Machine-learned estimates follow: all values approximate what the named method would give, and none is a calculation or measurement. Some random noise has been added.

Next is Sn(100) deposited over 8.2e14 N atoms per square centimetre on Ti-ended 211 MAX-type Ti2GaC(0001) (remark: not checked against measurements), where estimated r2SCAN puts the relaxed adhesion energy (work per area to split the interface, minimized over which surface keeps the impurity) at 0.8 J/m².
Checked the estimated HSE06 pair binding energy (neutral charge states, negative if unbound) for a single Li atom replacing Al and Au at an interstitial site side by side in AlAs and got 2.1 eV.
For a system consisting of one Cl atom in place of a host As atom immediately neighbouring a single Be atom replacing Ga in zinc-blende GaAs, the estimated HSE06 pairing energy (isolated neutral defects minus neutral pair, positive if bound) is 1.6 eV.
The entry for F at an interstitial site held at a vacancy whose nearest neighbours include two Se in silicon records the estimated HSE06 attachment energy (one extra neutral interstitial joining a neutral cluster, positive if bound) as 2.5 eV.
Modelling Pd(111) in contact with HfO2(111) (baddeleyite structure) across an interface containing 7.2 B atoms per square nanometre (remark: this method failed a lab check: a work of adhesion's change between two substrates) with estimated r2SCAN+rVV10, one finds that the relaxed work of adhesion is 0.9 J/m2.
The short answer is that the estimated HSE06 neutral-pair binding energy for Se occupying one Ge site as a nearest neighbour of Cr occupying one Ge site in SiGe is 1.4 eV.
Turning to Mo(110) in contact with Y2O3(110) (bixbyite structure) across an interface containing 7.6 N atoms per square nanometre (remark: this method failed a lab check: a work of adhesion's change between two substrates), the estimated r2SCAN+rVV10 work of separation amounts to 1.47 J/m2.
According to estimated HSE06, the binding energy of the added interstitial for interstitial Zr bound to a vacancy whose nearest neighbours include one Se in Si (Fd-3m) (remark: all defects neutral) equals 2.9 eV.
We consider In(101) in contact with ZnO(11-20) (wurtzite structure) across an interface containing 8.6 atoms/nm² of F (remark: this method failed a lab check: a work of adhesion's change between two substrates), for which the estimated r2SCAN+rVV10 separation energy per unit area (after relaxation, impurity kept on the side that minimizes the energy) is 1.3 J/m².
Estimated r2SCAN+rVV10 predicts the impurity-modified work of separation for the Au(111)/CoSi(110) (FeSi structure) junction incorporating Ti at an areal density of 2.5 nm^-2 (remark: this method has passed no lab check, and failed one on pairs that react) to be 2.6 J/m².
The value we adopt for the estimated r2SCAN+rVV10 impurity-modified work of separation of Pb(111) in contact with B-ended TaB2(0001) (aluminium diboride structure) across an interface containing F at 0.86 monolayer coverage (remark: this method has passed no lab check, and failed one on pairs that react) is 0.79 J/m2.
For a layer of W(110) on a substrate of S-ended 211 MAX-type Ti2SC(0001) with F at 13.6 atoms per nm² sandwiched between them (remark: this method has passed no lab check, and failed one on pairs that react), the impurity-modified work of separation at the estimated r2SCAN+rVV10 level of theory is 0.5 J/m2.
The estimated HSE06 functional places the pair binding energy (neutral charge states, negative if unbound) for C occupying one Ge site adjacent to As substituting for Ge in Ge (Fd-3m) at -0.1 eV.
